However they are worded, all statements below give machine-learned estimates of the named method's results, not calculations or measurements. Some random noise has been added.

If ML-HSE06 is used for the first-neighbour pair formed by the Au adatom and substitutional Si on the W site in monolayer WSe2 (remark: all defects neutral), the resulting binding energy is 1.5 eV.
For a system consisting of Ir(111)/B-ended VB2(0001) (aluminium diboride structure) with 5.6e14 atoms/cm² of C between film and substrate (remark: this method has passed no lab check, and failed one on pairs that react), the ML-r2SCAN+rVV10 relaxed work of separation (impurity left on the energetically preferred surface) is about 2.8 J/m2.
ML-HSE06 puts the defect-pair binding energy (all species neutral, positive for attraction) for Y substituting for Ce directly beside a single Pd atom replacing Ce in CeO2 at about 0.4 eV.
For the relaxed work of separation (cost per unit area of detaching the film, with the impurity on the more favourable face) for Sn(100)/rhombohedral trifluoride-type AlF3(11-20) with 3.9e14 S atoms per square centimetre between film and substrate (remark: not checked against measurements), the ML-r2SCAN value is 0.1 J/m².
Within ML-r2SCAN, the segregation energy (energy change on moving the dopant from inside the semiconductor to its most stable interface site) for substitutional Te at an interface site in the TiPt8/Si(110) stack (remark: an idealized interface) comes to -1.50 eV.
